According to ML-r2SCAN+rVV10 with HSE06 band edges, Co(0001) on TiO2(001) (anatase structure) has an electron barrier of 0.28 eV. At the ML-r2SCAN+rVV10 with HSE06 band edges level, Zr-ended SrZrO3 (101) with a Re (0001) overlayer shows an electron barrier of 2.01 eV.